Crystal & Method & Unrelaxed work of separation [J/m²] \\
\hline
arsenic(01-12)/1L platinum disulfide junction & ML-r2SCAN+rVV10 & 0.37 \\